Surrogate-model predictions

{"formula": "bulk 2H-MoS2", "case": "Ta in place of one Mo atom paired with a Mn interstitial", "xc": "ML-HSE06", "Fermi-level-dependent binding energy at mid-gap [eV]": 1.02}
{"formula": "zinc-blende GaSb", "sg": "F-43m", "case": "P_Ga-H_i complex", "xc": "ML-predicted HSE06", "complex binding energy for total charge -1 [eV]": 0.85}
{"formula": "beta-Ga2O3", "case": "complex of Mo at a Ga site and the O vacancy", "xc": "ML-predicted HSE06", "stabilization energy of the pair in Mo_Ga(+1) + v_O(+2) → Mo_Ga–v_O(+3) [eV]": -0.64}
{"formula": "rhombohedral LaAlO3", "sg": "R-3c", "case": "Ta on La's site next to interstitial Cr", "xc": "ML-predicted HSE06", "binding energy for Ta_La(+2) + Cr_i(+4) → Ta_La–Cr_i(+6) [eV]": -0.44}
{"formula": "germanium", "case": "nearest-neighbour configuration of the K interstitial and a single Sn atom replacing Ge", "xc": "ML-HSE06", "complex binding energy, Sn_Ge(0) + K_i(+1) → Sn_Ge–K_i(+1) [eV]": 0.06}
{"formula": "HfZrO4", "sg": "Pc", "case": "nearest-neighbour pair of Al occupying one Zr site and substitutional Be on the Hf site, an ordered alloy", "xc": "ML-predicted HSE06", "binding energy for E_F pinned at the conduction band's bottom [eV]": 0.03}
{"formula": "ZrSiO4", "sg": "I41/amd", "case": "Mg_Si-Y_Zr pair", "xc": "estimated HSE06", "energy gain upon Mg_Si(-2) + Y_Zr(-1) → Mg_Si–Y_Zr(-3) [eV]": -0.7}
{"formula": "θ-Al2O3", "case": "Cl_O-N_O pair", "xc": "surrogate HSE06", "stabilization energy of the pair in Cl_O(+1) + N_O(0) → Cl_O–N_O(+1) [eV]": 0.13}
{"formula": "monoclinic ZrO2", "case": "first-neighbour pair formed by Ga on the O sublattice and the Zr monovacancy", "xc": "surrogate HSE06", "defect-pair binding energy for Ga_O(0) + v_Zr(-4) → Ga_O–v_Zr(-4) [eV]": 2.03}
{"formula": "anatase (TiO2)", "case": "nearest-neighbor pair of a S atom occupying an O site and Mg at a Ti site", "xc": "surrogate HSE06", "binding energy at E_F = the host's own trapped hole's level [eV]": 0.83}
{"formula": "hafnon, HfSiO4", "case": "Al_Hf-V_Si complex", "xc": "surrogate HSE06", "binding energy (Fermi level at mid-gap) [eV]": -1.02}
{"formula": "zinc-blende SiGe", "sg": "F-43m", "case": "nearest-neighbor pair of Se substituting for Si and a Ga_Si substitution, an ordered alloy", "xc": "ML-HSE06", "binding energy associated with Ga_Si(-1) + Se_Si(+1) → Ga_Si–Se_Si(0) [eV]": 0.34}
{"formula": "wurtzite AlN", "sg": "P63mc", "case": "titanium replacing an aluminum atom paired with a H_i interstitial", "xc": "ML-HSE06", "pair binding energy (Ti_Al(+1) + H_i(+1) → Ti_Al–H_i(+2)) [eV]": -0.44}
{"formula": "low quartz (SiO2)", "case": "nearest-neighbour pair of Be on the Si sublattice and Sr occupying one Si site", "xc": "estimated HSE06", "binding energy (positive if they attract) (Fermi level at the conduction band's bottom) [eV]": -2.13}
{"formula": "3C-SiC", "case": "first-neighbour pair formed by substitutional Be on the Si site and N at an interstitial site", "xc": "ML-estimated HSE06", "complex binding energy, Be_Si(0) + N_i(+2) → Be_Si–N_i(+2) [eV]": 3.02}
{"formula": "monoclinic HfO2", "case": "carbon on the hafnium site paired with a Nb_Hf substitution", "xc": "ML-predicted HSE06", "complex binding energy for total charge -3 [eV]": 0.38}
{"formula": "diamond", "case": "complex of Al on the C site and substitutional Ca on the C sublattice", "xc": "surrogate HSE06", "binding energy of the +1 complex [eV]": 4.82}
{"formula": "cubic GaAs", "case": "Sc at a site normally held by Ga and substitutional Mg on the Ga site side by side", "xc": "ML-HSE06", "binding energy of the complex formed via Mg_Ga(-1) + Sc_Ga(0) → Mg_Ga–Sc_Ga(-1) [eV]": 0}
{"formula": "zinc-blende InP", "sg": "F-43m", "case": "In occupying one P site in the first coordination shell of Li substituting for In", "xc": "surrogate HSE06", "binding energy (positive if they attract) (In_P(0) + Li_In(-2) → In_P–Li_In(-2)) [eV]": 0.83}
{"formula": "cubic Y2O3", "sg": "Ia-3", "case": "Li_Y-Li_i pair", "xc": "ML-estimated HSE06", "pair binding energy (Li_Y(-2) + Li_i(+1) → Li_Y–Li_i(-1)) [eV]": 1.3}
{"formula": "Si", "case": "defect pair of the sodium interstitial and the vanadium interstitial", "xc": "surrogate HSE06 hybrid DFT", "complex binding energy for Na_i^{+} + vanadium_i^{+} → (Na_i–vanadium_i)^{2+} (positive if bound) [eV]": -0.06}
{"formula": "orthorhombic Si2N2O", "case": "complex of P in place of one Si atom and an Y atom occupying a Si site", "xc": "surrogate HSE06", "binding energy (positive if they attract) (between neutral defects) [eV]": 5.32}
{"formula": "zinc-blende AlAs", "case": "Ag substituting for Al paired with an extra, interstitial O atom", "xc": "estimated HSE06", "binding energy (Fermi level at mid-gap) [eV]": 0.2}
{"formula": "zinc-blende ZnS", "sg": "F-43m", "case": "W atom occupying a Zn site beside Mg in place of one Zn atom", "xc": "ML-estimated HSE06", "binding energy of the complex formed via Mg_Zn(0) + W_Zn(+1) → Mg_Zn–W_Zn(+1) [eV]": 0.1}